{"compound": "ScPSe4", "space_group": "C2/m, #12", "method": "ML-r²SCAN+rVV10", "shear modulus [GPa]": 12}
{"compound": "Dy2Co2SiRh", "space_group": "R-3m, #166", "method": "ML-DFT (r2SCAN)", "shear modulus [GPa]": 55}
{"compound": "copper mercury aluminum sulfide (Cu2HgAlS4)", "space_group": "Pmn2_1, #31", "method": "ML-r²SCAN+rVV10", "shear modulus [GPa]": 24}
{"compound": "ordered Sr0.75Ca0.25Rh2", "space_group": "R32, #155", "method": "ML-DFT (r2SCAN)", "shear modulus [GPa]": 40}